compound	symmetry	case	functional	remark	result
bilayer CrO2F2	-	-	ML-r2SCAN+rVV10	this method failed a lab check	separation work 0.248 J m⁻²
In0.625Al0.0625Ga0.3125P–InGaAs (In fraction 0.625) heterointerface, pseudomorphic on InP(001)	-	-	ML-HSE06 with spin–orbit coupling	this method failed a lab check	band offset CBM(second layer) − CBM(first layer) -0.55 eV
ordered Sc2Se0.5S2.5	C2/m	H at an interstitial site (H_i)	ML-HSE06	further charges may be stable	transition level ε(+/0) measured from the VBM 0.94 eV
amorphous Zr14Cu57Ta22P7	-	-	ML-r2SCAN	a learned potential made the glass	formation energy relative to the pure elements -0.08 eV atom⁻¹